Estimates, from a fitted model

For each compound: ML-estimated point of fusion [kelvin]; ML-estimated Young modulus [GPa]; ML-estimated Debye temperature [kelvin]
NiPdSi (F-43m): 1400 180 360
LuPd2: 1900 140 240
CdRu2: 1600 190 320
TcSn2Br8: 440 15 110
TbPd4Co: 1600 160 290
CuO12: 320 24 260
LaCo: 1100 46 180
CaS2 (Imma): 1400 78 370
Sc4P3: 2200 140 460
DyAl4: 1400 100 380
Pd7V: 1500 180 300
K0.1Cs0.9Cl: 880 22 170
Tl3ZnBr5: 600 20 110
Ag2Ru3Se2: 1200 100 230
Mn2Co: 1500 210 440
VCuAl: 1400 180 460
Pb0.49Cd0.51F2: 1100 68 250
SrEu2P2: 1800 72 250
Tl2SnAs2Pt3Se12: 880 40 170
Ti0.9Ce0.1N: 2700 420 790
CsBi (P21/c): 820 16 98
BeBi2O4: 1200 80 260
Rb4B3W2Br21: 540 12 110
Li6Cu2WSe7: 970 34 210